Learned estimates of DFT results (not simulated directly).

Task: estimate the ML-HSE result for Si on P's site in Sr2AlSiP (P21/m) (remark: further charges may be stable).
Answer: transition level below conduction band (+1/0) 0.40 eV

Q: What does ML-HSE give for a substitutional Ir impurity at the Zn site (Ir$_\text{Zn}$) in chalcopyrite ZnSiSb$_{2}$ (remark: further charges may be stable)?
A: The transition level below conduction band (+1/0) is 0.89 eV.

Task: estimate the ML-r²SCAN with HSE06 band edges result for a substitutional Co impurity at the Cu site (Co$_\text{Cu}$) in copper cadmium germanium selenide (I-42m) (remark: further charges may be stable).
Answer: transition level below conduction band (+1/0) 0.09 eV

Q: What does ML-r²SCAN+rVV10 with HSE06 band edges give for a substitutional Cl impurity at the O site (Cl$_\text{O}$) in C$_{16}$H$_{16}$O$_{5}$S (P-1) (remark: further charges may be stable)?
A: The transition level below conduction band (+1/0) is 2.80 eV.

Q: What does ML-DD-RSH-CAM give for Al on N's site in Ca3Al2N4 (C2/c) (remark: further charges may be stable)?
A: The transition level below conduction band (+1/0) is 2.14 eV.

Q: What does ML-r²SCAN+rVV10 with HSE06 band edges give for Sb vacancy in InGa2Sb3 (Cmc21) (remark: further charges may be stable)?
A: The transition level below conduction band (+1/0) is 0.40 eV.

Task: estimate the ML-DD-RSH-CAM result for an interstitial H atom (H$_\text{i}$) in Ag1 Li3 O2 (Ibam) (remark: further charges may be stable).
Answer: transition level below conduction band (+1/0) 1.53 eV

Task: estimate the ML-r²SCAN with HSE06 band edges result for Ga vacancy in Lu7Ga21Bi2O45 (Pmc21) (remark: further charges may be stable).
Answer: transition level below conduction band (+1/0) 3.46 eV

Task: estimate the ML-r²SCAN with HSE06 band edges result for H vacancy in Na2Mg2NiH6 (Pnma) (remark: further charges may be stable).
Answer: transition level below conduction band (+1/0) 1.82 eV

Q: What does ML-r²SCAN+rVV10 with HSE06 band edges give for a Se-on-As antisite (Se$_\text{As}$) in As1 Cu1 Ga2 Se2 (Pm) (remark: further charges may be stable)?
A: The transition level below conduction band (+1/0) is 0.01 eV.

Task: estimate the ML-HSE result for a native O interstitial (O$_\text{i}$) in Ba3 Ni1 O4 (I-4m2) (remark: further charges may be stable).
Answer: transition level below conduction band (+1/0) 2.96 eV

Q: What does ML-r²SCAN+rVV10 with HSE06 band edges give for Al on Zn's site in MgZnSe2 (P3m1) (remark: further charges may be stable)?
A: The transition level below conduction band (+1/0) is 0.02 eV.